Crystal & Symmetry & System & Functional & Remark & Result \\
\hline
HgCd$_{3}$Te$_{4}$ & P$\bar{4}$3m & substitutional Co on the Hg site ($\mathrm{Co_{Hg}}$) & ML-r2SCAN+rVV10 with HSE06 band edges & further charges may be stable & (+/0) thermodynamic transition level above the valence band edge 0.01 eV \\
amorphous SiMgScON (27.6 at.% Si, 4.9 at.% Mg, 4.9 at.% Sc, 53.3 at.% O and 9.4 at.% N) & - & - & an ML model of a learned potential & - & density 2.62 g/cc \\
Au(111)/La-terminated La$_{2}$SiO$_{5}$(010) (X1 oxyorthosilicate type) & - & - & ML-r2SCAN+rVV10 & this method failed a lab check & W$_{sep}$ 0.71 J m⁻² \\
KSb$_{0.5}$Ta$_{0.5}$O$_{3}$–PbSnO$_{3}$ heterointerface, (001) orientation, at the in-plane lattice constant of KNbO$_{3}$ & - & - & an ML model of a dielectric-dependent hybrid + spin-orbit coupling & this method failed a lab check & valence band offset ΔE$_{v}$ (positive if lower in PbSnO$_{3}$) -0.94 eV \\
LiCa2C3H & P4/mbm & Ge on C's site, in the growth that favours it most & ML-r2SCAN with HSE06 band edges & further charges may be stable & defect formation enthalpy with the Fermi energy at midgap 2.13 eV \\
Ba11MgBi6SbP & C2/m & (100) surface, from the bulk band edges & ML-HSE06 & - & valence band maximum below the vacuum level 3.23 eV \\
crystalline TaW on amorphous Al2O3 & - & - & ML-r²SCAN & a learned potential made the glass & unrelaxed W$_{sep}$ 3.03 J m⁻² \\
Ca$_{12}$W$_{3}$N$_{14}$ & C2/c & - & ML-HSE06 & - & predicted energy gap 3.00 eV \\
PbZrO$_{4}$ & I4$_{1}$md & - & ML-r²SCAN & - & α$_{V}$/3 at room temperature 3.6 ×10⁻⁶ K⁻¹ \\
Na$_{8}$As$_{2}$Se & C2/m & - & ML-r2SCAN+rVV10 & - & m$_{e}$* 0.144 m_e \\
Na$_{2}$TaNbO$_{6}$ & R3 & - & ML-r²SCAN & - & direction-averaged phonon thermal conductivity of the isotopically pure crystal at room temperature from the Boltzmann transport equation with r2SCAN 3.6 W/(m K) \\
YAc2O4Br & P4/mmm & - & ML-r²SCAN & - & static dielectric constant 17.7 \\
amorphous hafnium zirconium aluminum oxide (Zr/(Hf+Zr+Al) = 0.06, Al/(Hf+Zr+Al) = 0.04) & - & - & ML-r2SCAN+rVV10 & a learned potential made the glass & formation energy -3.71 eV per atom \\
In & Im$\bar{3}$m & isolated Mg solute atom & ML-r²SCAN & - & enthalpy of solution from the pure element -0.08 eV \\
Co(0001) on TiSi-ended Ti5Si3(10−11) (Mn5Si3 structure) & - & - & ML-r2SCAN+rVV10 & this method failed a lab check & W$_{sep}$ 3.80 J m⁻² \\
ScZr$_{2}$B$_{6}$ & P6/mmm & (0001) surface plane & ML-r²SCAN & - & surface energy γ 3.50 J m⁻² \\
Cd$_{0.3125}$Zn$_{0.6875}$Se–ZnTe$_{0.1875}$Se$_{0.8125}$ heterointerface, (110) orientation, at the in-plane lattice constant of Ge & - & - & ML-HSE06 + spin-orbit coupling & this method failed a lab check & valence band offset ΔE$_{v}$ (positive if lower in ZnSe$_{0.8125}$Te$_{0.1875}$) -0.23 eV \\
Zr4GeAs7 & Pm & - & ML-r²SCAN & without LO-TO splitting & top zone-centre optical mode 271 1/cm \\
In$_{0.25}$Ga$_{0.75}$As$_{0.75}$Sb$_{0.25}$–In$_{0.1875}$Al$_{0.8125}$As$_{0.6875}$Sb$_{0.3125}$ heterointerface, (110) orientation, at the in-plane lattice constant of InAs & - & - & ML-HSE06 + spin-orbit coupling & this method failed a lab check & conduction band offset ΔE$_{c}$ (positive if lower in In$_{0.25}$Ga$_{0.75}$As$_{0.75}$Sb$_{0.25}$) 0.91 eV \\
cubic ScNi$_{2}$(100) deposited on tetragonal Ba$_{2}$ZnN$_{2}$(101), coincidence cell 2 & - & - & ML-r2SCAN+rVV10 & this method failed a lab check & W$_{sep}$ 2.09 J m⁻² \\
La$_{4}$TaTiCo$_{2}$ & C2/m & neutral vacant Co site ($\mathrm{Va_{Co}}$), Co-rich & ML-r²SCAN & - & formation energy E$_{f}$ 0.96 eV \\
Ag$_{2}$CdGeSe$_{4}$ & I$\bar{4}$2m & (001) surface plane & ML-r2SCAN+rVV10 & - & valence band maximum below the vacuum level 5.26 eV \\
a-Si$_{0.7}$Er$_{0.3}$O$_{1.85}$–GaN interface & - & - & ML-r2SCAN with hybrid band edges & a learned potential made the glass; this method failed a lab check; 4f levels left out & conduction-edge offset (Si$_{0.7}$Er$_{0.3}$O$_{1.85}$ relative to GaN) 3.30 eV \\
Ba$_{2}$Mg$_{3}$O$_{5}$ & Cmc2$_{1}$ & - & ML-r2SCAN+rVV10 & without LO-TO splitting & top zone-centre optical mode 641 1/cm \\